Machine-learning estimates, not calculations

According to surrogate r2SCAN+rVV10, a film of La<sub>2</sub>Pd<sub>2</sub>O<sub>5</sub>(110) on silicon diselenide (100) has a work of separation of 0.6 J m⁻².
At the surrogate r2SCAN+rVV10 level, a film of lead tetrafluoride (001) on tetragonal germanium dioxide (100) shows a work of separation of 0.6 J m⁻².
At the surrogate r2SCAN+rVV10 level, a film of tantalum arsenide (001) on zinc oxide (11-20) (remark: this method failed a lab check: work of separation) shows a work of separation of 2.8 J m⁻².
According to surrogate r2SCAN+rVV10, R-3m PdCoO2(01-12) on P4/nmm LaCuOSe(102) (remark: this method failed a lab check: work of separation) has a work of separation of 1.1 J m⁻².
At the surrogate r2SCAN+rVV10 level, NiAl(110) on HfGeO4(001) (scheelite structure) (remark: this method failed a lab check: a work of adhesion's change between two substrates) shows a work of separation of 1.2 J m⁻².
At the surrogate r2SCAN+rVV10 level, Cmcm CaSO4(001) on Immm CsS(011) shows a work of separation of 0.3 J m⁻².
At the surrogate r2SCAN+rVV10 level, a film of erbium(10-10) on Y<sub>3</sub>Ge<sub>5</sub>(011) shows a work of separation of 2.7 J m⁻².
At the surrogate r2SCAN+rVV10 level, Fm-3m AgBr(100) on P-3m1 SrMg2Sb2(0001) shows a work of separation of 0.9 J m⁻².